Estimates, from a fitted model

# ML-estimated linear thermal expansion coefficient [10⁻⁶/K]; ML-estimated Young's modulus [GPa]
Hf$_{0.8}$Ni$_{0.2}$C$_{0.94}$: 7.9, 368
NbGaSb: 10.4, 194
Mn$_{0.6}$Zr$_{0.4}$Al$_3$: 13.9, 192
BaTl2Sn3Se6: 17.5, 38.7
LaFeN$_2$: 8.9, 157
CaINi: 24.3, 35.6
F: 44.1, 8.9
Ni$_{0.93}$Hg$_{0.07}$O: 11.2, 195